potassium tin sulfide KSnS4 (P1) | ML-HSE06 | predicted lowest direct bandgap 2.5 eV
rubidium palladium hafnium oxide Rb2PdHfO4 (Amm2) | ML-r2SCAN | predicted lowest direct bandgap 2.0 eV